Surrogate-model predictions

At the surrogate HSE06 level, the 1NN complex of an extra F atom between lattice sites with one C atom in place of a host Hf atom in monoclinic HfO2 in P21/c (remark: shallow levels aren't counted) shows a ε(0/-1) referenced to the valence band edge of 1.38 eV.